Rough figures, taken from calculations and perturbed at random

approximate HSE06 hybrid DFT predicts that F on O's site next to a vacancy of Si in HfSiO4 (I41/amd) (remark: F_O–v_Si(+1) can rearrange into a lower defect; the host may rearrange around F_O–v_Si(+1); the host may rearrange around F_O–v_Si(0); F_O–v_Si can rearrange into a lower defect) has a (0/+1) charge transition level below the CBM of 5.46 eV.
approximate HSE06 hybrid DFT predicts that C on N's site next to Mn on Ga's site in wurtzite GaN (P63mc) has a (-1/0) charge transition level below the CBM of 1.62 eV.